amorphous Hf72Zr13Al8Si7 oxynitride with 50% N / ML-r2SCAN+rVV10 (remark: a learned potential made the glass) / Young's modulus 162 GPa
amorphous B$_{37}$C$_{63}$ (at.%, 2.777 g/cc) / ML-r2SCAN+rVV10 (remark: a learned potential made the glass) / Young's modulus 464 GPa
amorphous Al33Si33In27Zr7 oxide / ML-r2SCAN+rVV10 (remark: a learned potential made the glass) / Young's modulus 101 GPa
amorphous aluminum silicon oxynitride (Si/(Al+Si) = 0.27, N/(N+O) = 0.21) / ML-r2SCAN+rVV10 (remark: a learned potential made the glass) / Young's modulus 158 GPa
amorphous Si56Cu44 oxynitride with 30% N / ML-r2SCAN+rVV10 (remark: a learned potential made the glass) / Young's modulus 98 GPa
amorphous Ga$_{19}$Ge$_{43}$Te$_{38}$ (at.%) / ML-r2SCAN+rVV10 (remark: a learned potential made the glass) / Young's modulus 43.6 GPa
amorphous Y52Ti29La19 oxide / ML-r2SCAN+rVV10 (remark: a learned potential made the glass) / Young's modulus 107 GPa
amorphous (HfO$_{2}$)$_{0.61}$(Y$_{2}$O$_{3}$)$_{0.299}$(SrO)$_{0.091}$ / ML-r2SCAN+rVV10 (remark: a learned potential made the glass) / Young's modulus 122 GPa